Machine-learning estimates, not calculations

- monoclinic HfO2, one Zr atom in place of a host Hf atom as a nearest neighbour of Be at an interstitial site: estimated HSE06 (remark: shallow levels aren't counted) thermodynamic charge transition level (-1/-2) from the valence band 5.48 eV
- 4H-SiC (space group No. 186), interstitial vanadium diffusion, q=-1: ML-estimated r2SCAN migration barrier 2.79 eV